Predictions of a model fitted to DFT for known or invented materials (not calculations):

triclinic Ta2CrO5P [P1]; ML-r2SCAN+U shifted to the HSE06 gap; long-wavelength refractive index 2.61
trigonal CoMgBaF6 [P-31c]; ML-r2SCAN+U shifted to the HSE06 gap; long-wavelength refractive index 1.434
triclinic CeKAsO5 [P-1]; ML-r2SCAN shifted to the HSE06 gap; long-wavelength refractive index 1.80
orthorhombic CaGe2O4 [Pnma]; ML-r2SCAN+U shifted to the HSE06 gap; long-wavelength refractive index 1.91
rhombohedral Au7PtBi14Cs37 [R-3m]; ML-r2SCAN+rVV10 shifted to the HSE06 gap; long-wavelength refractive index 2.79
triclinic Si4H22Cl3O10Pr [P-1]; ML-r2SCAN+rVV10 shifted to the HSE06 gap; long-wavelength refractive index 1.567
trigonal In6Mg5GeSe7S9 [P3]; ML-r2SCAN+rVV10 shifted to the HSE06 gap; long-wavelength refractive index 2.31
Cs2Tl2SnHgTe5 [P-1]; ML-r2SCAN+rVV10 shifted to the HSE06 gap; long-wavelength refractive index 2.84
Cu2Mn3Au(PO4)6 [P1]; ML-r2SCAN+U shifted to the HSE06 gap; long-wavelength refractive index 1.94
rhombohedral MoCoF6 [R-3]; ML-r2SCAN+U shifted to the HSE06 gap; long-wavelength refractive index 1.64
trigonal YCaRbBr6 [P-31c]; ML-r2SCAN+rVV10 shifted to the HSE06 gap; long-wavelength refractive index 1.71
monoclinic MoLiNa2F6 [P2_1/c]; ML-r2SCAN+U shifted to the HSE06 gap; long-wavelength refractive index 1.495
orthorhombic NiHfB2O6 [Pnn2]; ML-r2SCAN+U shifted to the HSE06 gap; long-wavelength refractive index 1.84
Ba9Hf2Te3SeS9 [C2/m]; ML-r2SCAN+rVV10 shifted to the HSE06 gap; long-wavelength refractive index 2.39
triclinic C16H17ClN4OS [P-1]; ML-r2SCAN+rVV10 shifted to the HSE06 gap; long-wavelength refractive index 1.80
triclinic K2Dy2N2TeSe [P1]; ML-r2SCAN shifted to the HSE06 gap; long-wavelength refractive index 2.32
Tb2S3 [R-3c]; ML-r2SCAN+rVV10 shifted to the HSE06 gap; long-wavelength refractive index 2.37
orthorhombic C18F12BrCu2N4O2 [Ama2]; ML-r2SCAN+rVV10 shifted to the HSE06 gap; long-wavelength refractive index 1.77
monoclinic C14H8FeN8 [Cc]; ML-r2SCAN+rVV10 shifted to the HSE06 gap; long-wavelength refractive index 1.85
monoclinic In2FeBiSe6 [C2/c]; ML-r2SCAN shifted to the HSE06 gap+SOC; long-wavelength refractive index 3.18
triclinic Ir2YO7P [P1]; ML-r2SCAN+U shifted to the HSE06 gap; long-wavelength refractive index 2.24
monoclinic Sn5Co3V2Nb3La2O30 [C2/c]; ML-r2SCAN+U shifted to the HSE06 gap; long-wavelength refractive index 2.20
orthorhombic FeTl3Br4 [Pnnm]; ML-r2SCAN+rVV10 shifted to the HSE06 gap; long-wavelength refractive index 2.20
trigonal AlLiRb2Cl6 [P-3m1]; ML-r2SCAN+rVV10 shifted to the HSE06 gap; long-wavelength refractive index 1.67